Surrogate-model predictions

At the estimated HSE06 level, C replacing a Hf atom next to a H atom at an interstitial site in monoclinic HfO2 [P21/c] shows a binding energy in the neutral charge state of 2.84 eV.

At the estimated HSE06 level, the Mg-on-Si substitution directly beside one Lu atom in place of a host C atom in 4H-SiC [P63mc] shows a complex binding energy for total charge +2 of 3.15 eV.

According to ML-HSE06, an extra, interstitial C atom beside Ga in place of one Si atom in zinc-blende SiGe [F-43m] (an ordered alloy) has a Fermi-level-dependent binding energy at the valence band's top of 0.63 eV.

At the estimated HSE06 level, a complex of Cd on the Ga site and a Ga vacancy in β-Ga2O3 shows a binding energy (positive if they attract) (Cd_Ga(-1) + v_Ga(-2) → Cd_Ga–v_Ga(-3)) of -0.37 eV.

According to ML-estimated HSE06, the Ti_Zr-Na_i complex in baddeleyite (ZrO2) has an energy lowering upon pairing, Ti_Zr(0) + Na_i(+1) → Ti_Zr–Na_i(+1) of 0.36 eV.

According to estimated HSE06, a nearest-neighbor pair of Na at a Cu site and substitutional In on the Cu sublattice in cuprite Cu2O has a neutral complex dissociation energy of 0.06 eV.

At the ML-HSE06 level, Na on Ge's site next to interstitial O in α-Ge shows a fixed-charge binding energy (q = -1) of 1.03 eV.

At the ML-estimated HSE06 level, the first-neighbour pair formed by substitutional Fe on the Al site and a single C atom replacing O in α-Al2O3 shows an energy released by the reaction C_O(-1) + Fe_Al(-1) → C_O–Fe_Al(-2) of 0.2 eV.

At the ML-HSE06 level, the Al_Ga-O_i complex in CuAu-type InGaAs2 (an ordered alloy) shows a binding energy (attraction positive) for Al_Ga(0) + O_i(0) → Al_Ga–O_i(0) of 0.3 eV.

According to ML-HSE06, the O monovacancy directly beside Sr substituting for Si in orthorhombic Si2N2O has a charge-conserving binding energy for Sr_Si(-2) + v_O(0) → Sr_Si–v_O(-2) of 1.6 eV.

At the surrogate HSE06 level, the nearest-neighbour pair of one In atom in place of a host Hf atom and a single Lu atom replacing Hf in HfZrO4 [Pc] (an ordered alloy) shows an equilibrium binding energy at mid-gap of -0.15 eV.

At the estimated HSE06 level, an interstitial Cl atom with one Ga atom in an interstitial position as its nearest neighbour in wurtzite GaN shows a binding energy (positive if they attract) (Cl_i(+1) + Ga_i(+1) → Cl_i–Ga_i(+2)) of 1.22 eV.

According to surrogate HSE06, Zn on the B sublattice immediately neighbouring the Be-on-B substitution in hexagonal BN has a binding energy (attraction positive) for Be_B(-1) + Zn_B(0) → Be_B–Zn_B(-1) of 0.46 eV.

At the ML-predicted HSE level, an Al-for-Hf substitution next to interstitial vanadium in hafnon (hafnium silicate) shows a complex binding energy (energy cost of separating the pair) for Fermi level at the valence band maximum of 1.4 eV.

At the ML-predicted HSE06 level, one N atom in an interstitial position as a nearest neighbour of Sn on the In sublattice in bixbyite In2O3 shows an energy released by the reaction Sn_In(+1) + N_i(0) → Sn_In–N_i(+1) of 0.1 eV.

According to estimated HSE06, germanium substituting for silicon next to lithium replacing a silicon atom in beta-Si3N4 [P63/m] has a binding energy (positive if they attract) (Ge_Si(0) + Li_Si(-2) → Ge_Si–Li_Si(-2)) of 0.05 eV.